Machine-learning estimates, not calculations

Formula  Theory  W<sub>sep</sub> [J/m2]
AlInN<sub>2</sub>(100) [wurtzite (11-20)]/CsF(110) junction  ML-estimated r2SCAN+rVV10  0.9